CdSb2Te4 [C2/m] by ML-r²SCAN+rVV10 → predicted E_g^SOC 0.24 eV